Rough figures, taken from calculations and perturbed at random

| formula | symmetry | case | theory | remark | result |
|---|---|---|---|---|---|
| monoclinic HfO2 | - | N_i interstitial beside an extra, interstitial N atom | approximate HSE06 | - | transition level for -1/-2 relative to the VBM 3.09 eV |
| wurtzite GaN | P63mc | V_Ga-V_N pair | approximate HSE06 | a lower state of v_Ga–v_N(+2) may be missing | position of the +2/+1 level above the VBM 1 eV |
| quartz-type GeO2 | - | F substituting for O paired with an O vacancy | approximate HSE06 | F_O–v_O(+3) may not be converged | +3/+1 level relative to the VBM 2.12 eV |
| zinc-blende GaP | - | vacancy of Ga next to a vacancy of P | approximate HSE06 | - | (-2/-3) level measured from the valence band maximum 1.95 eV |
| α-quartz SiO2 | - | O interstitial adjacent to a single H interstitial | approximate HSE06 | - | position of the +1/0 level above the VBM 1.59 eV |
| α-Al2O3 | - | substitutional Ge on the Al site with one Ti atom in place of a host Al atom as its nearest neighbour | approximate HSE06 | some electrons of Ge_Al–Ti_Al(-3) may be the host's own | transition level above valence band (-2/-3) 8.11 eV |
| diamond | - | S on C's site next to S on C's site | approximate HSE06 | - | 0/-1 ionization level above the VBM 4.69 eV |
| ZrSiO4 | I41/amd | F_O substitutional defect with a vacant Si site as its nearest neighbour | approximate HSE06 | F_O–v_Si(+1) can rearrange into a lower defect; the host may rearrange around F_O–v_Si(+1); F_O–v_Si can rearrange into a lower defect | ε(+1/0) − E_V 1.62 eV |
| wurtzite AlN | - | complex of lithium substituting for aluminum and a missing nitrogen atom | approximate HSE06 | - | E(-1/-2) − E_VBM 5.23 eV |
| monoclinic Ga2O3 | - | nearest-neighbor pair of an iron atom occupying a gallium site and beryllium on the gallium site | approximate HSE06 | - | position of the -1/-2 level above the VBM 4.28 eV |
| hafnon, HfSiO4 | - | nearest-neighbour pair of N occupying one O site and an empty O lattice site | approximate HSE06 | the host may rearrange around N_O–v_O(+7); N_O–v_O(+7) may not be converged; the host may rearrange around N_O–v_O(+6); N_O–v_O(+6) may not be converged | thermodynamic +7/+6 level above the valence band 0.18 eV |
| 4H-SiC | P63mc | single Ga atom replacing Si and Ga on the Si sublattice side by side | approximate HSE06 | - | transition level above valence band (0/-1) -0.33 eV |
| c-BN | - | C on N's site next to Si on B's site | approximate HSE06 | - | energy of the +1/0 transition above the valence band top 0.26 eV |
| tetragonal SrTiO3 | - | Al_Ti substitution | approximate HSE06 | sensitive to the host's soft mode; the perfect host can distort, which the reference lacks | location of ε(+1/-1) above the valence band edge 0.04 eV |
| Si-I | - | extra H atom between lattice sites and a single C interstitial side by side | approximate HSE06 | - | transition level above valence band (+1/0) 0.42 eV |
| beta-Si3N4 | - | nearest-neighbour pair of a single C atom replacing Si and the Mg-on-Si substitution | approximate HSE06 | - | -1/-2 ionization level above the VBM 2.37 eV |